Output of a DFT surrogate for possibly hypothetical materials (not calculations).

In(101) on TaC(001) (rock salt structure) / ML-r2SCAN+rVV10 (remark: this method failed a lab check) / work of separation 1.26 J/m²
Co(0001) on BaO-ended BaSnO3(001) (cubic perovskite structure) / ML-r2SCAN+rVV10 (remark: this method failed a lab check) / work of separation 0.87 J/m²
Sc-ended ScB₂(112̄1)/V(110) interface / ML-r2SCAN+rVV10 (remark: this method failed a lab check) / work of separation 3.26 J/m²
MoO₂(010)/Ce(001) interface / ML-r2SCAN+rVV10 (remark: this method failed a lab check) / work of separation 3.28 J/m²
Ca(111) on V2O5(001) (shcherbinaite structure) / ML-r2SCAN+rVV10 (remark: this method failed a lab check) / work of separation 3.96 J/m²
polar orthorhombic hafnia-type HfO₂(210)/Cd(0001) interface / ML-r2SCAN+rVV10 (remark: this method failed a lab check) / work of separation 0.74 J/m²
Al-ended AlB₂(0001)/Cu(001) interface / ML-r2SCAN+rVV10 (remark: this method failed a lab check) / work of separation 3.20 J/m²
β-silicon nitride-type Si₃N₄(101̄0)/Tl(0001) interface / ML-r2SCAN+rVV10 (remark: this method failed a lab check) / work of separation 1.14 J/m²
NaF(001)/CuZn(110) interface / ML-r2SCAN+rVV10 (remark: this method failed a lab check) / work of separation 0.32 J/m²
Sc(0001) on RhSi(001) (FeSi structure) / ML-r2SCAN+rVV10 (remark: this method failed a lab check) / work of separation 3.87 J/m²
V₂C(110)/Be(0001) interface / ML-r2SCAN+rVV10 (remark: this method failed a lab check) / work of separation 3.77 J/m²
LiYF₄(101)/Mo(110) interface / ML-r2SCAN+rVV10 (remark: this method failed a lab check) / work of separation 0.63 J/m²
TiN(001) on RuO2(101) (rutile structure) / ML-r2SCAN+rVV10 (remark: this method failed a lab check) / work of separation 2.64 J/m²
CaWO₄(112)/Na(110) interface / ML-r2SCAN+rVV10 (remark: this method failed a lab check) / work of separation 0.57 J/m²
bixbyite-type In₂O₃(110)/CoAl(110) interface / ML-r2SCAN+rVV10 (remark: this method failed a lab check) / work of separation 2.04 J/m²
Pb-ended PbTiO₃(100)/Ru(0001) interface / ML-r2SCAN+rVV10 (remark: this method failed a lab check) / work of separation 1.15 J/m²
KBr(001)/Cu₃Au(111) interface / ML-r2SCAN+rVV10 (remark: this method failed a lab check) / work of separation 0.42 J/m²
ZrN(110)/Tl(0001) interface / ML-r2SCAN+rVV10 (remark: this method failed a lab check) / work of separation 1.67 J/m²
layered boron nitride-type BN(0001)/Fe(110) interface / ML-r2SCAN+rVV10 (remark: this method failed a lab check) / work of separation 0.57 J/m²
PtCoO₂(011̄2)/Bi(0001) interface / ML-r2SCAN+rVV10 (remark: this method failed a lab check) / work of separation 0.93 J/m²
Mo-ended Mo₂B(001)/Tl(0001) interface / ML-r2SCAN+rVV10 (remark: this method failed a lab check) / work of separation 2.30 J/m²
Cr(110) on LaGaO3(100) (orthorhombic perovskite structure) / ML-r2SCAN+rVV10 (remark: this method failed a lab check) / work of separation 2.48 J/m²
IrSi(011)/Cr(110) interface / ML-r2SCAN+rVV10 (remark: this method failed a lab check) / work of separation 4.07 J/m²
4H-type SiC(101̄0)/Co(0001) interface / ML-r2SCAN+rVV10 (remark: this method failed a lab check) / work of separation 3.33 J/m²
Al-ended AlB₂(0001)/Pb(111) interface / ML-r2SCAN+rVV10 (remark: this method failed a lab check) / work of separation 1.07 J/m²
Mo₂C(111)/Ni(001) interface / ML-r2SCAN+rVV10 (remark: this method failed a lab check) / work of separation 4.08 J/m²
BAs(110)/NiAl(110) interface / ML-r2SCAN+rVV10 (remark: this method failed a lab check) / work of separation 1.90 J/m²
TiC(001)/Mg(0001) interface / ML-r2SCAN+rVV10 (remark: this method failed a lab check) / work of separation 1.71 J/m²
Pt(001) on TaC(110) (rock salt structure) / ML-r2SCAN+rVV10 (remark: this method failed a lab check) / work of separation 4.96 J/m²
HfN(110)/Sn(100) interface / ML-r2SCAN+rVV10 (remark: this method failed a lab check) / work of separation 2.23 J/m²
Al-ended V₂AlC(0001)/Hf(0001) interface / ML-r2SCAN+rVV10 (remark: this method failed a lab check) / work of separation 3.77 J/m²
SnO₂(110)/Zn(0001) interface / ML-r2SCAN+rVV10 (remark: this method failed a lab check) / work of separation 1.12 J/m²